Estimates, from a fitted model

For each compound: ML-estimated formation enthalpy [eV/atom]; ML-estimated total thermal conductivity [W/(m K)]; ML-estimated highest phonon frequency [cm⁻¹]; ML-estimated bulk modulus B [GPa]
BeF2(H2O)6: -1.41 1.57 3656 22.2
SbH5: 0.27 3.47 2329 5.2
Rb3CaMg3F11: -3.68 1.96 534 61
dithallium triselenide (Tl2Se3): -0.23 0.54 221 22.2
Zr5Ru3: -0.50 22.3 244 154
PrSnAg: -0.64 2.12 168 66
Cs3ScMo2SO12: -2.34 1.12 1124 33.9
NaBrO2: -0.76 1.72 746 24.9
Sn3Ir: -0.30 9.1 197 108
orthorhombic Nd0.8Lu0.2FeO2.985 (space group Pnma, no. 62): -2.83 4.11 657 178
SrHN: -0.76 3.45 3263 51
NdClS: -2.54 1.55 297 67
YbIn2: -0.50 9.9 152 52
Ho5Sb3: -1.10 6.2 179 70
ordered Ge0.5Si0.5S2: -0.65 3.63 538 26.4
Li3C6BrN6O4: -0.59 2.36 2246 18.5
KCaBO3: -2.87 2.82 1276 67
Nd0.75Ce0.25Se1.85: -1.92 0.95 208 71
La15AsAu3Ir6: -0.77 0.71 173 63
Ta2Au: -0.10 19.9 184 219
Sm5Cr3: 0.03 1.62 191 42.0
BaNi2: -0.06 11.0 242 60
BiS0.29Se0.71I: -0.37 0.58 253 23.3
YbMn2: -0.10 4.28 236 67